Estimates, from a fitted model

Table. ML-estimated θ_D [K].
CeEuN3, 336
Mo0.93Re0.07, 447
Au0.79Ru0.21, 176
Sc0.96Mo0.04, 343
AgIn, 175
Al20Fe2La, 477
OPb6Zr6, 225
Mn1.72V0.43Ir5B2, 317
KO4Te, 293
Cl3Ge2H6OSeTe, 161
YSbPt0.97Ni0.03, 284
Al2CCr3, 456
As3BaNi5, 311
Ni2SiTa, 287
As11Mo3Ta6, 386
Cu2.81Ag0.19SbSe4, 232
Al2TeZr4, 316
NbRuSiV, 465
Ce2MoTi, 164
BaNi2Bi2, 160
Mn0.86Bi0.8Fe0.02Sn, 178
RhSiTi, 423
Sr0.57Ca0.43Al2Ge2, 341
Cu2Mo2NiO2Sr2, 279
Cr1.02Fe0.98As, 391
Rb(RhSb3)4, 243
IrPTi (No. 216), 380
Bi4Ce3Li3, 200
AgGe2P3, 344
PZn2, 326
As2CaCu2, 281
Sc0.6Zr0.4, 301